Surrogate-model predictions

Task: estimate the ML-estimated HSE06 result for Cr on interstitial sites with charge +2 in CdTe [F-43m] (zinc-blende).
Answer: rate-limiting migration barrier 0.66 eV

Q: What does ML-estimated HSE06 give for K at an interstitial site immediately neighbouring O at an interstitial site in α-Al2O3?
A: The complex binding energy with E_F at mid-gap is 1.05 eV.

Q: What does surrogate HSE06 give for interstitial F beside C substituting for Hf in m-HfO2?
A: The equilibrium binding energy at the conduction band's bottom is -0.16 eV.

Task: estimate the ML-predicted r2SCAN result for the +2 state of Te_O + V_O complex in In2O3 (bixbyite).
Answer: activation energy for migration 2.78 eV

Task: estimate the surrogate HSE06 result for a complex of P substituting for Ga and N at an interstitial site at nearest-neighbour separation in wurtzite GaN.
Answer: neutral complex dissociation energy 2.84 eV

Task: estimate the ML-HSE06 result for N on Ge's site next to Te on Ge's site in germanium.
Answer: binding energy (positive if they attract) (Fermi level at mid-gap) 1.76 eV

Task: estimate the surrogate r2SCAN result for Zr interstitial, q = +1 in Cu2O [Pn-3m] (cuprite).
Answer: migration barrier 0.55 eV

Q: What does ML-predicted HSE06 give for the nearest-neighbour configuration of the F_O substitutional defect and the N interstitial in monoclinic ZrO2?
A: The complex binding energy, F_O(+1) + N_i(+1) → F_O–N_i(+2) is -0.05 eV.

Task: estimate the estimated HSE06 result for a Ti atom occupying a Si site paired with an extra, interstitial K atom in 4H-SiC [P63mc] (remark: shallow levels aren't counted).
Answer: ε(+1/0) referenced to the valence band edge 2.45 eV

Q: What does surrogate HSE06 give for C occupying one Mg site adjacent to substitutional Sc on the Mg site in B1 MgO?
A: The Fermi-level-dependent binding energy at the valence band's top is -0.17 eV.

Q: What does ML-predicted HSE06 give for a nearest-neighbor pair of a Mo atom occupying a Ga site and Mg on the Ga site in monoclinic Ga2O3?
A: The binding energy (attraction positive) for Mg_Ga(-1) + Mo_Ga(+1) → Mg_Ga–Mo_Ga(0) is 0.48 eV.

Task: estimate the ML-predicted HSE06 result for an O interstitial beside a Li interstitial in wurtzite AlN.
Answer: fixed-charge binding energy (q = -1) 1.7 eV

Task: estimate the estimated HSE06 result for a nearest-neighbor pair of a H_i interstitial and La on the Si site in β-Si3N4 [P63/m].
Answer: energy gain upon La_Si(-1) + H_i(-1) → La_Si–H_i(-2) -0.21 eV

Task: estimate the ML-HSE06 result for the first-neighbour pair formed by Sn on the Ga sublattice and an interstitial O atom in zinc-blende GaP.
Answer: complex binding energy with E_F at mid-gap -0.01 eV

Task: estimate the estimated HSE06 result for Y at a site normally held by Hf and the Si vacancy on neighbouring sites in hafnon, HfSiO4.
Answer: energy lowering upon pairing, Y_Hf(-1) + v_Si(-4) → Y_Hf–v_Si(-5) -1.14 eV

Q: What does ML-estimated r2SCAN give for Te migration by the vacancy mechanism in Rh [Fm-3m] (fcc, on Rh's site, paired with a vacancy of Rh)?
A: The long-range migration barrier is 1.88 eV.